Crystal & Space group & Case & Theory & Remark & Result \\
\hline
NbS3 (niobium trisulphide) & Pnma, orthorhombic & - & ML-vdW-DF3-opt2 & - & estimated Eg 0.00 eV \\
cubic rubidium iodide (110)/cubic gallium arsenide (110) & - & - & ML-r2SCAN+rVV10 with HSE06 band edges & - & valence band lineup (film measured from the substrate) -1.93 eV \\
La5IrGa2 & I4/mcm & - & ML-r2SCAN+rVV10 & - & estimated Eg 0.00 eV \\
IrCu2Zr6La6N9 & P-3m1, trigonal & - & ML-DFT (r2SCAN) & - & heat of formation -1.41 eV/atom \\
Ba2Cu2ZrSe5 & C2/m & (310) surface, from the bulk band edges & ML-hybrid DFT (HSE06) & - & ionization potential 4.56 eV \\
HfBa2O4 & I4/mmm, tetragonal & Mg atom occupying a Hf lattice site & ML-r2SCAN with HSE06 band edges & further charges may be stable & (0/-1) defect level above the top of the valence band 0.87 eV \\
amorphous Ga27Al16.6O38.3N18 & - & - & an ML model of a learned potential & - & mass density (ρ) 3.89 g/cm3 \\
(21-32)-oriented Ga2Ag3Ca surface & P6/mmm, hexagonal & - & ML-DFT (r2SCAN) & - & workfunction 3.82 eV \\
Immm Sr2PdO3(001) on F-43m GaAs(111)A, fit 2 & - & - & ML-r2SCAN+rVV10 with HSE06 band edges & - & valence band lineup (film measured from the substrate) -1.57 eV \\
GaAs0.4375Sb0.5625/In0.5625Al0.4375As0.4375P0.5625 on InP(110) & - & - & ML-HSE06 + spin-orbit coupling & this method failed a lab check & conduction band lineup (second layer measured from the first layer) 0.05 eV \\
AuPb2 on Si(001), with segregated Sn & - & - & ML-r2SCAN with HSE06 band edges & this method failed a lab check & electron injection barrier 0.63 eV \\
AlBiSr2Se5 & C2/m, monoclinic & - & ML-DFT (r2SCAN) & - & static relative permittivity 21.3 \\